Machine-learning estimates, not calculations

estimated r²SCAN+rVV10 run on tetragonal Mo₂B(001)/orthorhombic Pd₃Te₂(010) stack finished: work of separation = 3.44 J/m²